- AlAsP (P fraction 0.6875)/InAlP (In fraction 0.1875), coherently strained to (110)-oriented Al0.875Ga0.125As: ML-HSE06+SOC estimated band gap of In0.1875Al0.8125P 2.10 eV
- InAlAs (In fraction 0.25)/ZnSTe (Te fraction 0.5625), coherently strained to (110)-oriented In0.3125Ga0.6875As: ML-HSE06+SOC estimated band gap of ZnS0.4375Te0.5625 2.01 eV
- HgZnSe (Hg fraction 0.3125)/AlPSb (Sb fraction 0.6875), coherently strained to (001)-oriented InP: ML-HSE06+SOC estimated band gap of AlP0.3125Sb0.6875 1.33 eV
- In0.4375Al0.5625As0.5625P0.4375/HgZnSe (Hg fraction 0.3125), coherently strained to (110)-oriented Ge: ML-HSE06+SOC estimated band gap of Hg0.3125Zn0.6875Se 1.29 eV
- GaAsSb (Sb fraction 0.5)/AlGaSb (Al fraction 0.5625), coherently strained to (001)-oriented GaAs0.25Sb0.75: ML-HSE06+SOC estimated band gap of Al0.5625Ga0.4375Sb 1.11 eV
- InGaP (In fraction 0.5625)/AlGaP (Al fraction 0.3125), coherently strained to (001)-oriented Al0.5Ga0.5P: ML-HSE06+SOC estimated band gap of Al0.3125Ga0.6875P 2.23 eV
- In0.125Al0.875As0.25Sb0.75/InGaSb (In fraction 0.0625), coherently strained to (001)-oriented GaAs0.3125Sb0.6875: ML-HSE06+SOC estimated band gap of In0.0625Ga0.9375Sb 0.589 eV
- In0.125Al0.25Ga0.625As0.5625Sb0.4375/AlP on GaAs(110): ML-HSE06+SOC estimated band gap of AlP 2.04 eV
- Ge/SiGe (Ge fraction 0.03125), coherently strained to (110)-oriented GaAs: ML-HSE06+SOC estimated band gap of Si0.96875Ge0.03125 0.87 eV
- In0.1875Al0.8125As0.3125P0.6875/Al0.8125Ga0.1875As0.625P0.375 on GaP(001): ML-HSE06+SOC estimated band gap of Al0.8125Ga0.1875As0.625P0.375 1.76 eV
- InAlAs (In fraction 0.5)/GaAsSb (Sb fraction 0.3125), coherently strained to (001)-oriented In0.75Al0.25As: ML-HSE06+SOC estimated band gap of GaAs0.6875Sb0.3125 0.426 eV
- In0.5Al0.1875Ga0.3125As/In0.25Al0.75As0.6875Sb0.3125, coherently strained to (001)-oriented AlSb: ML-HSE06+SOC estimated band gap of In0.25Al0.75As0.6875Sb0.3125 1.11 eV
- InGaP (In fraction 0.5)/AlAsP (P fraction 0.375), coherently strained to (001)-oriented GaAs: ML-HSE06+SOC estimated band gap of AlAs0.625P0.375 1.92 eV
- InAlP (In fraction 0.875)/InAsP (P fraction 0.75), coherently strained to (001)-oriented InP: ML-HSE06+SOC estimated band gap of InAs0.25P0.75 1.09 eV
- SiGe (Ge fraction 0.75)/SiSn (Sn fraction 0.125), coherently strained to (001)-oriented Si0.375Ge0.625: ML-HSE06+SOC estimated band gap of Si0.875Sn0.125 0.81 eV
- AlGaAs (Al fraction 0.4375)/AlAsP (P fraction 0.4375), coherently strained to (001)-oriented GaAs: ML-HSE06+SOC estimated band gap of AlAs0.5625P0.4375 1.92 eV
- MgSe/ZnTe, coherently strained to (001)-oriented GaSb: ML-HSE06+SOC estimated band gap of ZnTe 1.95 eV
- In0.625Ga0.375As0.9375P0.0625/Cd0.25Mg0.75S0.3125Se0.6875, coherently strained to (001)-oriented GaSb: ML-HSE06+SOC estimated band gap of Cd0.25Mg0.75S0.3125Se0.6875 2.70 eV
- AlGaP (Al fraction 0.9375)/In0.5Al0.5As0.125P0.875, coherently strained to (001)-oriented GaP: ML-HSE06+SOC estimated band gap of In0.5Al0.5As0.125P0.875 1.68 eV
- CdMgSe (Cd fraction 0.25)/Al0.4375Ga0.5625As0.3125Sb0.6875, coherently strained to (001)-oriented Hg0.25Mg0.75Se: ML-HSE06+SOC estimated band gap of Al0.4375Ga0.5625As0.3125Sb0.6875 1.21 eV
- In0.875Ga0.125As0.4375P0.5625/Al0.125Ga0.875As0.375Sb0.625, coherently strained to (001)-oriented In0.375Ga0.625As: ML-HSE06+SOC estimated band gap of Al0.125Ga0.875As0.375Sb0.625 0.85 eV
- In0.5Al0.5As0.3125P0.6875/In0.5625Al0.125Ga0.3125P on GaAs0.1875P0.8125(001): ML-HSE06+SOC estimated band gap of In0.5625Al0.125Ga0.3125P 1.87 eV
- In0.625Al0.375As/In0.5Ga0.5As on InP(001): ML-HSE06+SOC estimated band gap of In0.5Ga0.5As 0.65 eV
- ZnMgSe (Zn fraction 0.25)/CdSSe (Se fraction 0.5625), coherently strained to (110)-oriented GaSb: ML-HSE06+SOC estimated band gap of CdS0.4375Se0.5625 1.53 eV
- InGaAs (In fraction 0.5625)/GaAsSb (Sb fraction 0.625), coherently strained to (001)-oriented InP: ML-HSE06+SOC estimated band gap of GaAs0.375Sb0.625 0.65 eV
- InGaAs (In fraction 0.125)/InGaP (In fraction 0.6875), coherently strained to (001)-oriented GaAs: ML-HSE06+SOC estimated band gap of In0.6875Ga0.3125P 1.66 eV
- AlAsP (P fraction 0.5)/In0.0625Al0.9375P0.625Sb0.375, coherently strained to (110)-oriented GaAs: ML-HSE06+SOC estimated band gap of In0.0625Al0.9375P0.625Sb0.375 1.20 eV
- In0.3125Ga0.6875As0.25Sb0.75/In0.625Al0.0625Ga0.3125As, coherently strained to (001)-oriented GaP: ML-HSE06+SOC estimated band gap of In0.625Al0.0625Ga0.3125As 0.64 eV
- MgZnO (Mg fraction 0.375)/In0.25Al0.625Ga0.125N, coherently strained to (0001)-oriented ZnO: ML-HSE06+SOC estimated band gap of In0.25Al0.625Ga0.125N 3.22 eV
- GaP/In0.3125Al0.6875P on GaAs(001): ML-HSE06+SOC estimated band gap of In0.3125Al0.6875P 2.10 eV
- InAsP (P fraction 0.6875)/AlAsSb (Sb fraction 0.5), coherently strained to (001)-oriented InP: ML-HSE06+SOC estimated band gap of AlAs0.5Sb0.5 1.56 eV
- SiGe (Ge fraction 0.3125)/Si0.5Ge0.4375Sn0.0625, coherently strained to (001)-oriented InAs: ML-HSE06+SOC estimated band gap of Si0.5Ge0.4375Sn0.0625 0.220 eV